Estimated by a model fitted to DFT

Q: What does ML-predicted HSE06 give for a complex of La at a Hf site and Y at a Si site in hafnon, HfSiO4?
A: The energy lowering upon pairing, La_Hf(-1) + Y_Si(-1) → La_Hf–Y_Si(-2) is -0.28 eV.